Surrogate-model predictions

At the estimated r2SCAN+rVV10 level, face-centered cubic Rh(110) grown on monoclinic MoO₂(10-1) shows a W_sep of 2.5 J/m2.
At the estimated r2SCAN+rVV10 level, the Au(001)/SrMoO₄(112) interface (remark: this method failed a lab check: a work of adhesion's change between two substrates) shows a W_sep of 0.6 J/m2.
According to estimated r2SCAN+rVV10, Fm-3m Au(111) on Pbcn FeAl3Si2(001) has a W_sep of 3.2 J/m2.
At the estimated r2SCAN+rVV10 level, L12 ScRh₃(100) grown on half-Heusler TmNiSb(100) (remark: this method failed a lab check: work of separation) shows a W_sep of 3.5 J/m2.
According to estimated r2SCAN+rVV10, P63/mcm Ti5Si3(10-10) on Cmc21 Si2N2O(110) (remark: this method failed a lab check: work of separation) has a W_sep of 2.9 J/m2.
At the estimated r2SCAN+rVV10 level, L12 VRh₃(100) grown on cubic HfRu(100) shows a W_sep of 5.3 J/m2.
According to estimated r2SCAN+rVV10, tetragonal CuAu(110) grown on B3 BeTe(111)B (remark: this method failed a lab check: work of separation) has a W_sep of 1.1 J/m2.
According to estimated r2SCAN+rVV10, P42/mnm CrO2(100) on Fm-3m TiN(100) has a W_sep of 3 J/m2.